Surrogate-model predictions

As on O's site next to a vacancy of Hf in monoclinic HfO2 (P21/c) was studied in surrogate HSE06, where its binding energy (positive if they attract) (As_O(-1) + v_Hf(-4) → As_O–v_Hf(-5)) equals 0.35 eV.
The Sn$_{\mathrm{Si}}$–S$_{\mathrm{C}}$ complex in 3C-SiC (F$\bar{4}$3m) was studied in estimated HSE06, where its binding energy (positive if they attract) (Fermi level at the valence band's top) equals -0.2 eV.